Properties predicted by machine learning for possibly hypothetical materials (not simulated directly).

We ran ML-r2SCAN+U on BaSN₄·H₂N (C2/c, No. 15) (at 300 K) and found that its phonon thermal conductivity of the isotopically pure crystal is 1.43 W/(m K).

When Al₂Si₂O₇ (P2₁/m, No. 11) (at 300 K) is calculated with ML-r²SCAN, the phonon thermal conductivity of the isotopically pure crystal is 20.9 W/(m K).

We ran ML-r²SCAN on Rb3TbV4O13 (Cc) (temperature: 300) and found that its isotope-pure κph at T = 300 K, averaged over directions (BTE, r2SCAN) is 0.67 W/(m K).

We ran ML-r²SCAN on KGaF₄ (Pnma, No. 62) (at 300 K) and found that its phonon thermal conductivity of the isotopically pure crystal is 1.40 W/(m K).

We ran ML-r²SCAN on Cd₂(BO₃)Cl (Cm, No. 8) (at 300 K) and found that its phonon thermal conductivity of the isotopically pure crystal is 1.77 W/(m K).

When Mg₆Mn₃V₂O₁₃ (I23, No. 197) (at 300 K) is calculated with ML-r2SCAN+U, the phonon thermal conductivity of the isotopically pure crystal is 10.6 W/(m K).

We ran ML-r²SCAN on Mo₂WO₉ (R3̄, No. 148) (temperature: 300) and found that its isotope-pure κph at T = 300 K, averaged over directions (BTE, r2SCAN) is 3.6 W/(m K).

We ran ML-r2SCAN+rVV10 on Au₂GaBS₄ (I4̄, No. 82) (at 300 K) and found that its phonon thermal conductivity of the isotopically pure crystal is 0.59 W/(m K).

We ran ML-r2SCAN+rVV10 on K₃RbCu₄Cl₁₂ (P4/mbm, No. 127) (at 300 K) and found that its phonon thermal conductivity of the isotopically pure crystal is 0.58 W/(m K).

When Zn₂SiS₂ (R3m, No. 160) (at 300 K) is calculated with ML-r²SCAN, the phonon thermal conductivity of the isotopically pure crystal is 23.9 W/(m K).

We ran ML-r2SCAN+rVV10 on NbOBr₃ (C2, No. 5) (at 300 K) and found that its phonon thermal conductivity of the isotopically pure crystal is 2.44 W/(m K).

When Bi₂SO₅ (P1, No. 1) is calculated with ML-r²SCAN, the isotope-pure κph at T = 300 K, averaged over directions (BTE, r2SCAN) is 1.06 W/(m K).

When CaB₂O₄-IV (at 300 K) is calculated with ML-r²SCAN, the phonon thermal conductivity of the isotopically pure crystal is 2.69 W/(m K).

When SrMgO₂ (Pnma, No. 62) is calculated with ML-r²SCAN, the isotope-pure κph at T = 300 K, averaged over directions (BTE, r2SCAN) is 7.1 W/(m K).

We ran ML-r2SCAN+rVV10 on LiFeSeS (I2₁2₁2₁, No. 24) (at 300 K) and found that its phonon thermal conductivity of the isotopically pure crystal is 7.2 W/(m K).

We ran ML-r2SCAN+rVV10 on Li₂CaPaS₄ (I4̄m2, No. 119) (at 300 K) and found that its phonon thermal conductivity of the isotopically pure crystal is 3.9 W/(m K).

We ran ML-r2SCAN+rVV10 on CsGa8Te8W3Se9 (P21/c) (temperature: 300) and found that its isotope-pure κph at T = 300 K, averaged over directions (BTE, r2SCAN) is 1.25 W/(m K).

When NaBiPd2O4 (P4/nmm) is calculated with ML-r²SCAN, the isotope-pure κph at T = 300 K, averaged over directions (BTE, r2SCAN) is 11.8 W/(m K).

When KAlGe₃O₈ (P1̄, No. 2) is calculated with ML-r²SCAN, the isotope-pure κph at T = 300 K, averaged over directions (BTE, r2SCAN) is 1.74 W/(m K).

We ran ML-r2SCAN+rVV10 on Mg₂Cd₃SeS₄ (I4̄m2, No. 119) (at 300 K) and found that its phonon thermal conductivity of the isotopically pure crystal is 6.2 W/(m K).

We ran ML-r²SCAN on Ga₃ZrO₆ (R3̄, No. 148) (at 300 K) and found that its phonon thermal conductivity of the isotopically pure crystal is 2.21 W/(m K).

We ran ML-r²SCAN on CaHf4Nb2Cd5O19 (Ima2) (temperature: 300) and found that its isotope-pure κph at T = 300 K, averaged over directions (BTE, r2SCAN) is 1.40 W/(m K).

When MgSi₂Se₅ (P1, No. 1) is calculated with ML-r2SCAN+rVV10, the isotope-pure κph at T = 300 K, averaged over directions (BTE, r2SCAN) is 2.69 W/(m K).

When MgCa₂Sn₃Te₃O₁₈ (P312, No. 149) (temperature: 300) is calculated with ML-r²SCAN, the isotope-pure κph at T = 300 K, averaged over directions (BTE, r2SCAN) is 7.5 W/(m K).